Machine-learning estimates, not calculations

According to ML-estimated r2SCAN, Zr hopping via vacancies in TaN [P-6m2] (WC-type, on N's site, paired with a vacancy of N) has a long-range migration barrier of 4.83 eV.

According to ML-predicted HSE06, a single C atom replacing As directly beside one Sc atom in place of a host Ga atom in zinc-blende GaAs [F-43m] has a binding energy evaluated at mid-gap of 0.19 eV.

At the ML-HSE06 level, an extra Cu atom between lattice sites immediately neighbouring Nb at a site normally held by Si in α-quartz SiO2 [P3221] shows a defect-pair binding energy for Nb_Si(-1) + Cu_i(-1) → Nb_Si–Cu_i(-2) of 0.29 eV.

According to ML-estimated HSE06, the Sn_C-Ti_Si complex in 4H-SiC (remark: shallow levels aren't counted) has a +2/+1 thermodynamic level below the CBM of 2.77 eV.

At the ML-predicted HSE06 level, substitutional N on the O site immediately neighbouring In occupying one La site in hexagonal La2O3 [P-3m1] shows a binding energy (attraction positive) for In_La(0) + N_O(-1) → In_La–N_O(-1) of 0.32 eV.

At the ML-estimated r2SCAN level, the +2 state of the Cd interstitial in InP [F-43m] (zinc-blende) shows an energy barrier for diffusion (excluding formation) of 0.79 eV.

At the ML-predicted HSE06 level, Ta on the Hf sublattice directly beside one K atom in an interstitial position in HfO2 [Pca21] shows a binding energy when E_F lies at the host's own trapped hole's level of 0.06 eV.

According to estimated HSE06, the 1NN complex of the In_Zn substitutional defect with N at a site normally held by Te in zinc-blende ZnTe has a binding energy with the Fermi level at the conduction band's bottom of 0.61 eV.

At the ML-HSE06 level, P on Si's site next to interstitial H in silicon shows a binding energy (Fermi level at the valence band's top) of -0.48 eV.

According to estimated HSE06, a Mg_Zn substitution beside La substituting for In in InGaZnO4 [P2/m] (an ordered alloy) (remark: shallow levels aren't counted) has a +1/0 ionization level above the VBM of 0.16 eV.

At the ML-HSE06 level, the Ag_Zr-As_Zr complex in monoclinic ZrO2 (remark: shallow levels aren't counted) shows a CBM-referenced depth of ε(+1/0) of 4.47 eV.

According to ML-predicted HSE06, Be at an interstitial site and Mg on the Al sublattice side by side in α-Al2O3 has a binding energy (positive if they attract) (Mg_Al(-1) + Be_i(0) → Mg_Al–Be_i(-1)) of 0.16 eV.

According to surrogate HSE06, As on Be's site next to Br on O's site in alpha-BeO has a pair binding energy (As_Be(-3) + Br_O(-1) → As_Be–Br_O(-4)) of 1.35 eV.

At the surrogate HSE06 level, a vacant Se site immediately neighbouring the Zr-on-Zn substitution in zinc-blende ZnSe (remark: shallow levels aren't counted) shows a (+2/0) level measured from the valence band maximum of 1.47 eV.

According to surrogate HSE06, a single As atom replacing Ga and a single Ti atom replacing Ga on neighbouring sites in β-Ga2O3 (remark: shallow levels aren't counted) has a transition level above valence band (+3/+1) of 2.51 eV.

At the ML-HSE06 level, the +3 state of N-site Br with an adjacent N vacancy in wurtzite GaN shows an activation energy for migration of 4.05 eV.

According to surrogate HSE06, a fluorine atom at an interstitial site beside substitutional copper on the boron sublattice in bulk hexagonal BN has a binding energy (positive if they attract) (Fermi level at mid-gap) of 0.62 eV.

At the ML-estimated HSE06 level, P at a Ge site paired with a Li interstitial in diamond-cubic Ge shows a binding energy at E_F = the valence band's top of -0.38 eV.

According to ML-estimated HSE06, Ga at a site normally held by Al directly beside the K_i defect in wurtzite AlN has a binding energy for all-neutral constituents of 0.1 eV.

According to estimated HSE06, carbon at a silicon site paired with a chromium interstitial in β-Si3N4 (remark: shallow levels aren't counted) has a transition level above valence band (+2/+1) of 1.57 eV.

At the surrogate HSE06 level, the Sc_Hf-V_Zr pair in HfZrO4 [Pc] (an ordered alloy) shows a complex binding energy, Sc_Hf(-1) + v_Zr(-4) → Sc_Hf–v_Zr(-5) of -0.48 eV.

At the estimated HSE06 level, Sb occupying one Zn site paired with Mg substituting for Zn at nearest-neighbour distance in wurtzite ZnO shows a binding energy of the complex formed via Mg_Zn(0) + Sb_Zn(+3) → Mg_Zn–Sb_Zn(+3) of -0.03 eV.

According to ML-estimated HSE06, the Ga_In-Cu_i complex in bixbyite In2O3 has a binding energy in the neutral charge state of 0.39 eV.

At the surrogate HSE06 level, Hf substituting for Sc paired with the Ti-on-Sc substitution at nearest-neighbour distance in cubic Sc2O3 [Ia-3] shows a neutral-state association energy of 0.73 eV.